These calculated values have been blurred a little, so none is exact

approximate HSE06 predicts that a complex of an extra Cu atom between lattice sites and Al substituting for Hf at nearest-neighbour separation in monoclinic HfO2 has a binding energy in the neutral charge state of 5.53 eV.